At the ML-r2SCAN level, the (010) surface of Zn₂TiSiN₄ (Pmn2₁) shows a surface formation energy of 1.25 J m-2.
According to ML-HSE06, Ca₅Ge₂N₆ (C2/c) has an ε∞ of 4.82.